Machine-learned estimates follow: all values approximate what the named method would give, and none is a calculation or measurement. Some random noise has been added.

Within the surrogate r2SCAN+rVV10 approximation, the impurity-modified work of separation for a film of Tl (0001) on W2C (111) (ζ-Fe2N structure) with N at a coverage of 0.93 ML at the interface (remark: this method has passed no lab check, and failed one on pairs that react) takes the value 1.0 J m-2.
Going by surrogate r²SCAN, the relaxed separation work for Nb (110) deposited over 1.0e15 atoms/cm² of P on Zr-terminated CaZrO3 (010) (orthorhombic perovskite structure) (remark: not checked against measurements) should be 0.3 J m-2.
The predicted interfacial work of separation (both surfaces relaxed, impurity retained by the one that binds it more strongly) for VN (110) (rock salt structure) covered first with Si impurities at 5.9e14 cm⁻² and then with Ga (010) (remark: not checked against measurements), using surrogate r²SCAN, is 1.62 J m-2.
Note that the surrogate r2SCAN+rVV10 relaxed adhesion energy (work per area to split the interface, minimized over which surface keeps the impurity) for Sc (0001) bonded to Si2N2O (110) (sinoite structure) with N at 1.30 monolayer coverage in between (remark: this method failed its lab check) is 2.13 J m-2.
Checked the surrogate r²SCAN work of adhesion (energy per area to part the interface into relaxed surfaces, leaving the impurity where the energy is lower) for TiN (001) on ZnTiO3 (10-14) (ilmenite structure) with a sheet density of 1.2e15 Cl atoms per cm² between them (remark: not checked against measurements) and got 0.2 J m-2.
Using surrogate r2SCAN+rVV10, we find that the relaxed separation work for Cu (111) on Al-terminated Nb2AlC (0001) (211 MAX structure) with an amount of P equivalent to 1/2 ML where the two meet (remark: this method has passed no lab check, and failed one on pairs that react) is 2.05 J m-2.
Surrogate r2SCAN+rVV10 puts the relaxed work of separation (impurity left on the energetically preferred surface) for Nb (110) on Ta2B (101) (CuAl2 structure) with S impurities at 1.1e15 cm⁻² between them (remark: this method has passed no lab check, and failed one on pairs that react) at about 3.2 J m-2.
Checked the surrogate r2SCAN+rVV10 relaxed separation work (lower of the values for leaving the impurity on the film or on the substrate) for the Ni (111)/ZrN (110) (rock salt structure) junction incorporating Cl at a dose of 9.0e14 cm^-2 (remark: this method has passed no lab check, and failed one on pairs that react) and got 0.4 J m-2.
Based on surrogate r²SCAN, the relaxed separation work for the Cr (110)/La2O3 (0001) (A-type sesquioxide structure) junction incorporating Cl at an areal density of 8.4 nm^-2 (remark: not checked against measurements) is estimated at 0.4 J m-2.
The surrogate r²SCAN functional places the impurity-modified work of separation for the CuZn (110)/MgO (110) (rock salt structure) stack with Cl at a coverage of 0.17 ML between the layers (remark: not checked against measurements) at 0.9 J m-2.
For the film-substrate work of separation (including relaxation, with the impurity remaining on the surface where it is more stable) for La2SiO5 (-101) (X1 oxyorthosilicate structure) covered first with 9.0e14 atoms/cm² of O and then with In (101) (remark: not checked against measurements), the surrogate r²SCAN value is about 0.7 J m-2.
For the relaxed adhesion energy (work per area to split the interface, minimized over which surface keeps the impurity) for the Mo (110)/Mo2C (101) (ζ-Fe2N structure) interface with Cr at 13.0 atoms per nm² (remark: this method has passed no lab check, and failed one on pairs that react), the surrogate r2SCAN+rVV10 value is 5.5 J m-2.
